{"compound": "YS3 bilayer", "method": "ML-r2SCAN+rVV10", "remark": "this method failed a lab check", "interfacial work of separation [J m⁻²]": 0.328}
{"compound": "SnBi2Se4 bilayer", "method": "ML-r2SCAN+rVV10", "remark": "this method failed a lab check", "interfacial work of separation [J m⁻²]": 0.297}
{"compound": "bilayer P", "method": "ML-r2SCAN+rVV10", "remark": "this method failed a lab check", "interfacial work of separation [J m⁻²]": 0.374}
{"compound": "bilayer CoBr3", "method": "ML-r2SCAN+rVV10", "remark": "this method failed a lab check", "interfacial work of separation [J m⁻²]": 0.224}
{"compound": "bilayer Ta2SeS2", "method": "ML-r2SCAN+rVV10", "remark": "this method failed a lab check", "interfacial work of separation [J m⁻²]": 0.371}
{"compound": "WSe2 bilayer", "method": "ML-r2SCAN+rVV10", "remark": "this method failed a lab check", "interfacial work of separation [J m⁻²]": 0.350}
{"compound": "SrPTe3 bilayer", "method": "ML-r2SCAN+rVV10", "remark": "this method failed a lab check", "interfacial work of separation [J m⁻²]": 0.272}
{"compound": "Na2WSe4 bilayer", "method": "ML-r2SCAN+rVV10", "remark": "this method failed a lab check", "interfacial work of separation [J m⁻²]": 0.242}
{"compound": "LuTe2 bilayer", "method": "ML-r2SCAN+rVV10", "remark": "this method failed a lab check", "interfacial work of separation [J m⁻²]": 0.344}
{"compound": "TaSe2Br2 bilayer", "method": "ML-r2SCAN+rVV10", "remark": "this method failed a lab check", "interfacial work of separation [J m⁻²]": 0.231}
{"compound": "bilayer GaGeSe", "method": "ML-r2SCAN+rVV10", "remark": "this method failed a lab check", "interfacial work of separation [J m⁻²]": 0.251}
{"compound": "MnSbSe2F bilayer", "method": "ML-r2SCAN+rVV10", "remark": "this method failed a lab check", "interfacial work of separation [J m⁻²]": 0.351}
{"compound": "CdSn2Te2Cl2 bilayer", "method": "ML-r2SCAN+rVV10", "remark": "this method failed a lab check", "interfacial work of separation [J m⁻²]": 0.309}
{"compound": "ZnInGaS4 bilayer", "method": "ML-r2SCAN+rVV10", "remark": "this method failed a lab check", "interfacial work of separation [J m⁻²]": 0.347}
{"compound": "Nb3SiTe6 bilayer", "method": "ML-r2SCAN+rVV10", "remark": "this method failed a lab check", "interfacial work of separation [J m⁻²]": 0.360}
{"compound": "Bi2TeSe2 bilayer", "method": "ML-r2SCAN+rVV10", "remark": "this method failed a lab check", "interfacial work of separation [J m⁻²]": 0.291}
{"compound": "bilayer ScAgP2Te6", "method": "ML-r2SCAN+rVV10", "remark": "this method failed a lab check", "interfacial work of separation [J m⁻²]": 0.283}
{"compound": "MgFe2Te4 bilayer", "method": "ML-r2SCAN+rVV10", "remark": "this method failed a lab check", "interfacial work of separation [J m⁻²]": 0.311}
{"compound": "Ta2Te3 bilayer", "method": "ML-r2SCAN+rVV10", "remark": "this method failed a lab check", "interfacial work of separation [J m⁻²]": 0.352}
{"compound": "MoCu2Se4 bilayer", "method": "ML-r2SCAN+rVV10", "remark": "this method failed a lab check", "interfacial work of separation [J m⁻²]": 0.316}
{"compound": "bilayer NiC2Sb2S2", "method": "ML-r2SCAN+rVV10", "remark": "this method failed a lab check", "interfacial work of separation [J m⁻²]": 0.342}
{"compound": "FeCl3 bilayer", "method": "ML-r2SCAN+rVV10", "remark": "this method failed a lab check", "interfacial work of separation [J m⁻²]": 0.192}
{"compound": "ZrSeS bilayer", "method": "ML-r2SCAN+rVV10", "remark": "this method failed a lab check", "interfacial work of separation [J m⁻²]": 0.278}
{"compound": "bilayer NiS2", "method": "ML-r2SCAN+rVV10", "remark": "this method failed a lab check", "interfacial work of separation [J m⁻²]": 0.448}
{"compound": "BaCl2O4 bilayer", "method": "ML-r2SCAN+rVV10", "remark": "this method failed a lab check", "interfacial work of separation [J m⁻²]": 0.316}
{"compound": "GeS bilayer", "method": "ML-r2SCAN+rVV10", "remark": "this method failed a lab check", "interfacial work of separation [J m⁻²]": 0.461}
{"compound": "CoI2O4 bilayer", "method": "ML-r2SCAN+rVV10", "remark": "this method failed a lab check", "interfacial work of separation [J m⁻²]": 0.557}
{"compound": "Ta3SiSe6 bilayer", "method": "ML-r2SCAN+rVV10", "remark": "this method failed a lab check", "interfacial work of separation [J m⁻²]": 0.359}
{"compound": "Zr2CSe2 bilayer", "method": "ML-r2SCAN+rVV10", "remark": "this method failed a lab check", "interfacial work of separation [J m⁻²]": 0.336}
{"compound": "GaNH3F3 bilayer", "method": "ML-r2SCAN+rVV10", "remark": "this method failed a lab check", "interfacial work of separation [J m⁻²]": 0.538}
{"compound": "HfPbS4 bilayer", "method": "ML-r2SCAN+rVV10", "remark": "this method failed a lab check", "interfacial work of separation [J m⁻²]": 0.274}
{"compound": "CuTe2Br bilayer", "method": "ML-r2SCAN+rVV10", "remark": "this method failed a lab check", "interfacial work of separation [J m⁻²]": 0.314}